Predictions of a model fitted to DFT (not calculations).

| crystal | space group | functional | α at 589 nm (direct transitions only) [per μm] |
|---|---|---|---|
| orthorhombic CaVO(AsO4)2 | Pnma | ML-r²SCAN+U shifted to the HSE06 gap | 0.0 |
| hexagonal Ra5Os3O15I | P6_3cm | ML-r²SCAN shifted to the HSE06 gap | 0.2 |
| monoclinic C12F4Cl4O2 | P2_1/c | ML-r²SCAN+rVV10 shifted to the HSE06 gap | 0.0 |
| monoclinic Li2CaSiSe4 | Cm | ML-r²SCAN+rVV10 shifted to the HSE06 gap | 0.0 |